Estimates for ideal, clean interfaces

compound & method & W$_{sep}$ [J/m2] \\
\hline
I$\bar{4}$2d CuGaS$_2$(101)/P$\bar{4}$m2 AlInAs$_2$(100) [zincblende (110)] & estimated r2SCAN+rVV10 & 0.9 \\